Estimates, from a fitted model

For each compound: ML-estimated band gap [electron volts]; ML-estimated static dielectric constant
NaGa(IO3)4: 4.2 10
ordered Te0.5S1.5Mo: 1.6 14
PdBr4 (I4_1/amd): 1.2 6.6
Ga1.8Sb0.2Se0.15: 0.8 25
HfSe1.1S0.9: 1.5 28
CsEuGeSe4: 1.4 10
SrZnSnS4: 2.9 10
Cs2RuBr6 (C2/m): 1.4 7.0
Na0.7Rb0.3H: 4.8 8
MnYFeV7S11: 0.28 19
K2CsCl6: 3.2 6.5
Cs2SCl6: 2.7 6.7
Gd2TiWO7: 1.2 24
Cd0.7Cu0.3Se: 1.2 11
TmAl3La0.6B3.4O12: 7.1 11
Sr4ZrN4: 1.7 16
B12N: 1.9 11
Ag2Co(NO3)4: 3.3 5.7
K6NiS4: 1.5 7.4
Cd1.05In1.7Mn0.1O4Sn0.15: 3.0 12
Cu3AsS3.96Ta0.04 (Pmn2_1): 1.3 12
Pr2SiS5: 2.8 15
NaGdOs2O6: 0.23 22
Pb2FeOsO6: 1.1 80
CsZr0.7W1.3O6: 3.6 22
CuCo(CN)4: 3.1 4.2
PbSe0.99O0.01: 0.24 250
Mg0.91Mn0.09S: 4.0 14
Ba3(PSe4)2: 2.3 12
CuBiAs0.2P1.8Se6: 1.2 19
K3Er0.1Gd0.9Se3O12: 4.7 7.6
Y2Te3: 1.1 17